Machine-learning estimates, not calculations

ML-estimated r²SCAN+rVV10 predicts that Aem2 Bi2TeO5(100) on I-42m Ag2ZnSnS4(001) has a work of separation of 0.5 J/m².